Q: What does ML-r2SCAN+rVV10 give for monoclinic Bi2Cu3Rb3 (#11)?
A: The shear modulus G is 8 GPa.

Q: What does ML-r2SCAN+rVV10 give for La4MnGe2Se (P2/m)?
A: The heat of formation is -1.1 eV atom⁻¹.

Task: estimate the ML-r2SCAN with HSE06 band edges result for La on Ba's site in BaZn2O3 (Immm) (in the growth that favours it most) (remark: further charges may be stable).
Answer: formation energy (EF = Eg/2) 0.0 eV

Task: estimate the ML-r2SCAN+rVV10 result for glassy Si0.74Hf0.2Al0.06O1.36N0.41 (remark: a learned potential made the glass).
Answer: dens. 3.9 g/cm^3

Q: What does ML-r2SCAN meta-GGA give for orthorhombic PtBa3 (#65)?
A: The plasma frequency is 2.2 eV.

Task: estimate the ML-r2SCAN meta-GGA result for the (11-2) facet of triclinic Zr3Bi2CaSr2O12 (#1).
Answer: γ_surf 1.1 J/m²

Q: What does ML-r2SCAN+rVV10 with HSE06 band edges give for the interface between Au(111) and LaGaO3(100)?
A: The n-SBH is 2.6 eV.

Q: What does ML-r2SCAN meta-GGA give for monoclinic PdGa3InSr4 (#12)?
A: The plasma frequency is 2.6 eV.

Task: estimate the ML-HSE06 hybrid DFT result for the (100) facet of orthorhombic WRhYO6 (#33) (from the bulk band edges).
Answer: valence band maximum below the vacuum level 6.8 eV

Task: estimate the ML-HSE06 hybrid DFT result for monoclinic VZnSi2O6 (#15).
Answer: estimated VBM–CBM gap 2.6 eV

Q: What does ML-r2SCAN+rVV10 give for the (100) facet of cubic Cr3Cs2Se4 (#215)?
A: The γ_surf is 0.3 J/m².

Q: What does an ML model of a dielectric-dependent hybrid + spin-orbit coupling give for the β-AlGa0.75In0.25O3/β-ScGaO3 heterojunction, pseudomorphic on β-Ga2O3(−201) (remark: this method failed a lab check)?
A: The electron barrier from β-AlIn0.25Ga0.75O3 into β-ScGaO3 is 0.3 eV.